Approximate values: calculated results with some random noise added.

The approximate HSE06 functional places the migration barrier (along [0 0 1]) for diffusion of interstitial Br in rutile tin dioxide (charge state +1) at 0.4 eV.
When diffusion of interstitial N in bixbyite indium oxide (charge state +3) is treated with approximate HSE06, the migration barrier (in all three dimensions) is about 0.91 eV.
The approximate r²SCAN functional places the migration barrier (in all three dimensions) for diffusion of interstitial Ar in zinc-blende gallium arsenide (charge state 0) at 0.93 eV.
For reference, the approximate HSE06 migration barrier (within the (0 0 1) plane) for diffusion of interstitial He in tetragonal tin monoxide (charge state 0) is about 0.3 eV.
Method: approximate HSE06; property: migration barrier (along [0 0 1]); structure: diffusion of interstitial Cr in α-quartz germanium dioxide (charge state +2, unpaired electrons: 4); value: 0.1 eV.
The approximate r²SCAN prediction for the migration barrier (along [1 0 0]) of diffusion of interstitial N in orthorhombic nickel monosilicide is 1.28 eV.
If approximate r²SCAN is used for diffusion of the Si_Ga-V_Ga complex in zinc-blende gallium antimonide (charge state -2), the resulting migration barrier (in all three dimensions) is about 2.49 eV.
The migration barrier (in all three dimensions) obtained with approximate r²SCAN for diffusion of interstitial F in zinc-blende gallium phosphide (charge state -1) is about 1.36 eV.
